Estimated by a model fitted to DFT

| Crystal | Theory | Remark | Work of separation W_sep [J/m²] |
|---|---|---|---|
| SrPd₅(0001) [P6/mmm] with a Ti₂AlN(0001) [P6₃/mmc] overlayer | ML-predicted r2SCAN+rVV10 | - | 5.3 |
| Imm2 Cu2GeTe3(121) on Fd-3m HfW2(111) | ML-predicted r2SCAN+rVV10 | - | 3.26 |
| lanthanum aluminate (110) [Pm3̄m] with a lithium(110) [Im3̄m] overlayer | ML-predicted r2SCAN+rVV10 | this method failed a lab check: work of separation | 1.48 |
| bismuth oxyselenide (101) [I4/mmm] with a Zr₃Al₃C₅(0001) [P6₃/mmc] overlayer | ML-predicted r2SCAN+rVV10 | this method failed a lab check: work of separation | 2.04 |